Estimates from a network trained on simulations for possibly hypothetical materials (not first-principles results).

ML-r2SCAN+rVV10 with HSE06 band edges run on monolayer PtSe2 on HfSiS (remark: this method failed a lab check) finished: n-type Schottky barrier height = 0.76 eV
ML-r2SCAN+rVV10 with HSE06 band edges run on Rh(111)/ML GeS contact (remark: this method failed a lab check) finished: n-type Schottky barrier height = 0.89 eV